Estimated by a model fitted to DFT

{"compound": "Au(110)/Fe2B(101) stack", "method": "ML-r2SCAN+rVV10", "work of separation [J/m²]": 2.9}
{"compound": "SiTe2(01-11)/Co2MnSi(110) stack", "method": "ML-r2SCAN+rVV10", "work of separation [J/m²]": 1.8}
{"compound": "Cu3Sn(001)/ScAl3(110) stack", "method": "ML-r2SCAN+rVV10", "work of separation [J/m²]": 2.2}
{"compound": "CaBr2(010)/SiGe(110) stack", "method": "ML-r2SCAN+rVV10", "work of separation [J/m²]": 0.6}
{"compound": "Gd3NbO7(111)/CaCN2(11-20) stack", "method": "ML-r2SCAN+rVV10", "work of separation [J/m²]": 1.7}
{"compound": "P4/mmm CuAu(001) on Fm-3m Ir(100)", "method": "ML-r2SCAN+rVV10", "work of separation [J/m²]": 4.7}
{"compound": "I4/mmm SrO2(001) on P42/mnm RuIn3(101)", "method": "ML-r2SCAN+rVV10", "work of separation [J/m²]": 1.2}
{"compound": "Pbcn W2C(111) on Fm-3m Tl2PtCl6(100)", "method": "ML-r2SCAN+rVV10", "remark": "this method failed a lab check: work of separation", "work of separation [J/m²]": 1.3}
{"compound": "V(110) on MgWO4(−111) (wolframite structure)", "method": "ML-r2SCAN+rVV10", "remark": "this method failed a lab check: a work of adhesion's change between two substrates", "work of separation [J/m²]": 2.9}
{"compound": "NdPt2(110)/Nb3Sn(100) stack", "method": "ML-r2SCAN+rVV10", "work of separation [J/m²]": 3.9}
{"compound": "AlB2-type YSi2(11-20)/RuAl(100) stack", "method": "ML-r2SCAN+rVV10", "work of separation [J/m²]": 5.2}
{"compound": "CdZnTe2(112) [zincblende (110)]/Na3OCl(110) stack", "method": "ML-r2SCAN+rVV10", "work of separation [J/m²]": 0.9}